Formula	Symmetry	Functional	Remark	Result
I2 Pr4 Sr3 Zn1	P6_3mc, No. 186	ML-r²SCAN+rVV10	-	bulk modulus 29.6 GPa
amorphous B49Al30Si21 oxide	-	ML-r²SCAN+rVV10	a learned potential made the glass	formation energy -2.80 eV/atom